ML estimates for known or invented materials

Calculations on Sr₆YGa(BO₃)₆ (space group R-3) with ML-HSE06 yield an electronic permittivity of 3.0.

With ML-r2SCAN+U and HSE06, we obtain for Ba3ZnTa2O9 (space group P-3m1) an electronic permittivity of 4.2.

Calculations on Mg₂Ga₂Se₄S (space group P-3m1) with ML-r2SCAN yield an electronic permittivity by r2SCAN of 6.0.

With ML-r2SCAN, we obtain for Si₃CO₄ (space group Cmcm) an electronic permittivity of 2.8.